Machine-learning estimates, not calculations

Fm-3m Cu(100) on I4/mmm Pr2O2Te(103) | ML-estimated r2SCAN+rVV10 (remark: this method failed a lab check: work of separation) | separation work: 1.31 J/m^2
Ni3Ge (100)/YPt2 (110) interface | ML-estimated r2SCAN+rVV10 | separation work: 3.66 J/m^2
ZrMo2 (111)/PbF2 (111) interface | ML-estimated r2SCAN+rVV10 (remark: this method failed a lab check: work of separation) | separation work: 2.1 J/m^2
Pm-3m SrTl(100) on I41/amd WB(112) | ML-estimated r2SCAN+rVV10 | separation work: 2.2 J/m^2
Cu3TaS4 (100)/BaMoO4 (001) interface | ML-estimated r2SCAN+rVV10 | separation work: 0.83 J/m^2
TaP (103)/Ba3SnO (100) interface | ML-estimated r2SCAN+rVV10 | separation work: 1.75 J/m^2
CuAl (11-2)/SiC (110) [F-43m] interface | ML-estimated r2SCAN+rVV10 (remark: this method failed a lab check: work of separation) | separation work: 2.81 J/m^2
LiPb (01-12)/W5Si3 (110) interface | ML-estimated r2SCAN+rVV10 | separation work: 2.05 J/m^2